Estimates for ideal, clean interfaces

surrogate r2SCAN+rVV10 predicts that cubic Li2S(110) covered by tetragonal La2O2Te(101) has an ideal work of separation of 0.71 J/m^2.
surrogate r2SCAN+rVV10 gives hexagonal YbSi2(10-11) covered by monoclinic ZrTe3(10-1) an ideal work of separation of 1.09 J/m^2.
surrogate r2SCAN+rVV10 predicts that GaSe(0001) (P-6m2) covered by cubic Ti3AlC(111) (remark: this method failed a lab check: work of separation) has an ideal work of separation of 1.24 J/m^2.
surrogate r2SCAN+rVV10 gives monoclinic ScTaO4(110) covered by cubic HfW2(100) (remark: this method failed a lab check: work of separation) an ideal work of separation of 2.18 J/m^2.
surrogate r2SCAN+rVV10 gives cubic TlBr(110) covered by tetragonal Ta2B(001) (remark: this method failed a lab check: work of separation) an ideal work of separation of 1.29 J/m^2.
surrogate r2SCAN+rVV10 predicts that tetragonal PdHg(110) covered by tetragonal Cr5B3(112) has an ideal work of separation of 2.95 J/m^2.
surrogate r2SCAN+rVV10 gives I4/mmm NbPd3(101) on Cmcm DyCl3(010) (remark: this method failed a lab check: work of separation) an ideal work of separation of 1.18 J/m^2.
surrogate r2SCAN+rVV10 gives orthorhombic NiSb2(010) covered by tetragonal Ta3B2(100) an ideal work of separation of 2.89 J/m^2.
surrogate r2SCAN+rVV10 gives tetragonal HgCdTe2(100) [zincblende (110)] covered by hexagonal ScB2(11-20) (remark: this method failed a lab check: work of separation) an ideal work of separation of 1.45 J/m^2.
surrogate r2SCAN+rVV10 gives cubic KBr(100) covered by cubic LaS(100) (remark: this method failed a lab check: work of separation) an ideal work of separation of 0.31 J/m^2.
surrogate r2SCAN+rVV10 gives BaO-terminated BaTiO3(001) covered by Os(0001) (remark: this method failed a lab check: a work of adhesion's change between two substrates) an ideal work of separation of 0.88 J/m^2.
surrogate r2SCAN+rVV10 predicts that cubic MgAg(100) covered by cubic YPd3(100) has an ideal work of separation of 3.14 J/m^2.
surrogate r2SCAN+rVV10 predicts that cubic VTc(111) covered by cubic SrPd2(111) has an ideal work of separation of 2.5 J/m^2.
surrogate r2SCAN+rVV10 gives cubic ZnS(111)A covered by trigonal CaMg2As2(0001) an ideal work of separation of 0.72 J/m^2.
surrogate r2SCAN+rVV10 gives I4/mmm NbPd3(001) on Fm-3m LaH2(110) an ideal work of separation of 2.23 J/m^2.
surrogate r2SCAN+rVV10 gives Fd-3m C(100) on Imm2 SrSi6N8(010) an ideal work of separation of 3.78 J/m^2.